Surrogate-model predictions

PdCoO$_2$(0001)/AlTi$_4$N$_3$(0001) junction
functional: estimated r2SCAN+rVV10
work of separation: 6.43 J/m²

NbAs$_2$(001)/CoSi$_2$(110) junction
functional: estimated r2SCAN+rVV10
work of separation: 3.17 J/m²

Pt(110)/GaP(100) junction
functional: estimated r2SCAN+rVV10
remark: this method failed a lab check: work of separation
work of separation: 4.16 J/m²

In(101)/BeS(111)B junction
functional: estimated r2SCAN+rVV10
remark: this method failed a lab check: work of separation
work of separation: 0.59 J/m²

NbIr(110)/BaO(100) junction
functional: estimated r2SCAN+rVV10
remark: this method failed a lab check: work of separation
work of separation: 2.45 J/m²

Ni(001) on Si3N4(10−10) (α-silicon nitride structure)
functional: estimated r2SCAN+rVV10
remark: this method failed its lab check
work of separation: 2.72 J/m²

orthorhombic CaSnO$_3$(010)/KCl(100) junction
functional: estimated r2SCAN+rVV10
work of separation: 0.44 J/m²

Pt$_2$Si(100)/TiAl(110) junction
functional: estimated r2SCAN+rVV10
work of separation: 3.72 J/m²

P63/mmc Ti2AlC(0001) on Pnma Cr3C2(001)
functional: estimated r2SCAN+rVV10
work of separation: 4.82 J/m²

Ru$_5$Si$_3$(100)/NaHoS$_2$(10$\bar{1}$4) junction
functional: estimated r2SCAN+rVV10
remark: this method failed a lab check: work of separation
work of separation: 1.5 J/m²

FePd(001)/BeS(100) junction
functional: estimated r2SCAN+rVV10
remark: this method failed a lab check: work of separation
work of separation: 2.03 J/m²

Ta(100)/Ca$_2$Si(100) junction
functional: estimated r2SCAN+rVV10
remark: this method failed a lab check: work of separation
work of separation: 1.81 J/m²

I41md TaP(001) on P63/mmc Ti2InN(10-10)
functional: estimated r2SCAN+rVV10
work of separation: 2.62 J/m²

Pnma PtGe(101) on Cmcm Y3Ge4(001)
functional: estimated r2SCAN+rVV10
work of separation: 2.31 J/m²

Mn$_3$Ga(001)/As$_2$Te$_3$(001) junction
functional: estimated r2SCAN+rVV10
remark: this method failed a lab check: work of separation
work of separation: 2.36 J/m²

In$_2$Ge$_2$O$_7$(010)/TmN(100) junction
functional: estimated r2SCAN+rVV10
work of separation: 1.65 J/m²

Pm-3m BaNbO3(111) on Im-3m W(111)
functional: estimated r2SCAN+rVV10
work of separation: 2.94 J/m²

Ba$_3$In$_2$O$_6$(001)/CuInTe$_2$(001) junction
functional: estimated r2SCAN+rVV10
work of separation: 0.79 J/m²

CoSn$_2$(100)/Ti$_2$GaN(0001) junction
functional: estimated r2SCAN+rVV10
work of separation: 3.02 J/m²

Cu(100)/NbAu$_2$(11$\bar{2}$0) junction
functional: estimated r2SCAN+rVV10
work of separation: 3.7 J/m²

Ni$_3$S$_2$(01$\bar{1}$2)/AcH$_2$(111) junction
functional: estimated r2SCAN+rVV10
work of separation: 2.06 J/m²

I4/mmm ZrH2(112) on P42/mnm MoO2(001)
functional: estimated r2SCAN+rVV10
work of separation: 3.01 J/m²

NaBr(110)/Sr$_2$In$_2$O$_5$(100) junction
functional: estimated r2SCAN+rVV10
work of separation: 0.67 J/m²

Nb$_3$B$_4$(001)/TaON(100) junction
functional: estimated r2SCAN+rVV10
remark: this method failed a lab check: work of separation
work of separation: 2.72 J/m²